These calculated values have been blurred a little, so none is exact

[approximate HSE06] cubic Y2O3, complex of Ge on the Y site and Al on the Y site (Ge_Y–Al_Y): pair binding energy (neutral defects, positive means attraction) = 0.37 eV
[approximate HSE06] Si2N2O (space group Cmc21, orthorhombic), complex of P on the Si site and F on the O site (P_Si–F_O): pair binding energy (F_O^{-1} + P_Si^{+1} → (F_O–P_Si)^{0}, positive means attraction) = 1.81 eV